A machine-learned model estimated all of the following values to approximate the stated functional; they are not calculations or measurements. Some random noise has been added.

Here the segregation energy (best interface site versus semiconductor bulk, negative values favour pile-up) for one Sn atom in place of a host Si atom located at the Si(001)/Mo boundary (remark: an idealized interface) is given by ML-estimated r2SCAN as -0.1 eV.
In the case of the Au/Si(001) interface with a single H interstitial (remark: an idealized interface), the segregation energy (best interface site versus semiconductor bulk, negative values favour pile-up) from ML-estimated r2SCAN is -0.70 eV.
Modelling the As-on-Si substitution located at the Si(111)/Ti3Ga boundary (remark: an idealized interface) with ML-estimated r2SCAN, one finds that the energy of segregation (dopant at the optimal interface site minus dopant in the semiconductor) is -1.33 eV.
Q: What is the ML-estimated r2SCAN interface segregation energy (referenced to the dopant inside the semiconductor, negative if the best interface site attracts it) for Sn occupying one Si site where amorphous ErLaO3 meets Si(001) (remark: an idealized interface; a learned potential made the glass)? A: about 0.2 eV.
Checked the ML-estimated r2SCAN solute segregation energy (energy with the dopant at its preferred interface site less that with it in the semiconductor) for the Ag_i defect sitting between the amorphous ScTaO4 film and the Si(001) surface (remark: an idealized interface; a learned potential made the glass) and got about -2.2 eV.
In the case of interstitial W at the interface of VB on Ge(001) (remark: an idealized interface), the segregation energy per dopant atom from ML-estimated r2SCAN is -4.7 eV.
In ML-estimated r2SCAN, the interface segregation energy associated with substitutional Se on the Si site sitting between the HfRu film and the Si(110) surface (remark: an idealized interface) is -2.2 eV.
If ML-estimated r2SCAN is used for the Sc5Si3/Ge(001) heterointerface hosting S at an interstitial site (remark: an idealized interface), the resulting minimum segregation energy (interface minus semiconductor interior, at the most favourable site) is -4.0 eV.
As for a single Hf interstitial in the interfacial region of Pd2Ge/Si(111) (remark: an idealized interface), the segregation energy per atom (most stable interface position minus a position inside the semiconductor) with ML-estimated r2SCAN comes out at about -2.2 eV.
Result for the Fe_i defect sitting between the AuAl2 film and the SiGe(001) surface (remark: an idealized interface), ML-estimated r2SCAN level, interfacial segregation energy (energy at the preferred interface site, taking the semiconductor interior as zero): -2.0 eV.
Evaluating the interfacial segregation energy for N occupying one Si site at the junction of YSe and SiGe(001) (remark: an idealized interface) with ML-estimated r2SCAN gives -0.13 eV.
Note on substitutional Mg at the interface of Si(001) with an overlayer of VIr (remark: an idealized interface): interface segregation energy with ML-estimated r2SCAN is about -3.7 eV.
Applied to Ti at an interstitial site at the buried interface of Nb3Sn-covered Si(110) (remark: an idealized interface), ML-estimated r2SCAN gives the segregation energy (negative when the best interface site is more stable than a site inside the semiconductor) as -2.10 eV.
According to ML-estimated r2SCAN, the dopant segregation energy (best interface site relative to the semiconductor interior, negative if the interface is preferred) for the amorphous SrO/SiGe(001) interface with Te on a host lattice site (remark: an idealized interface; a learned potential made the glass) equals -0.9 eV.
Applied to a single Bi atom replacing Si sitting between the ScNi film and the Si(001) surface (remark: an idealized interface), ML-estimated r2SCAN gives the dopant segregation energy (positive if the dopant prefers the semiconductor interior to every interface site) as about -1.6 eV.
Q: What is the ML-estimated r2SCAN segregation energy for one Al atom in an interstitial position at the interface that Si(111) forms with CrGe (remark: an idealized interface)? A: -1.68 eV.
Result for one F atom in an interstitial position at the junction of La and Si(111) (remark: an idealized interface), ML-estimated r2SCAN level, segregation energy (energy change on moving the dopant from inside the semiconductor to its most stable interface site): -4.1 eV.
Here the energy of segregation (dopant at the optimal interface site minus dopant in the semiconductor) for one Nb atom in an interstitial position at the interface of Si(111) with an overlayer of YGe (CrB type) (remark: an idealized interface) is given by ML-estimated r2SCAN as -1.6 eV.
